Throughout this document, values are a machine-learned model's estimates of what the named functional would produce, not calculations or measurements. Some random noise has been added.

Applied to one Au atom in an interstitial position at the interface of Si(110) with an overlayer of Be (hcp) (remark: an idealized interface), estimated r2SCAN gives the segregation energy per dopant atom as -2.0 eV.
Here the segregation energy (dopant energy at the best interface site minus that inside the semiconductor) for As on the Si sublattice at the PtIn2/Si(001) interface (remark: an idealized interface) is given by estimated r2SCAN as -0.3 eV.
Our estimated r2SCAN estimate of the bulk-to-interface segregation energy for amorphous La2O3 on Ge(001) with the Ti interstitial at the interface (remark: an idealized interface; a learned potential made the glass) is -4.8 eV.
Estimated segregation energy per dopant atom for one As atom in place of a host Ge atom at the boundary between Ge(001) and a film of amorphous TiZrO4 (remark: an idealized interface; a learned potential made the glass) (estimated r2SCAN): -0.8 eV.
What does estimated r2SCAN give for the best-site segregation energy of C at an interstitial site placed at the WGe2-on-Si(001) interface (remark: an idealized interface)? -2.47 eV.
For the segregation energy (energy change on moving the dopant from inside the semiconductor to its most stable interface site) of the Pt2Sn3 (relaxed from COD 1522860)/Si(001) interface with Be on the Si sublattice (remark: an idealized interface), estimated r2SCAN yields -2.1 eV.
Next is an extra Pt atom between lattice sites in the interfacial region of amorphous AlO1.29N0.14/Si(001) (remark: an idealized interface; a learned potential made the glass), where estimated r2SCAN puts the segregation energy per atom (most stable interface position minus a position inside the semiconductor) at -0.8 eV.
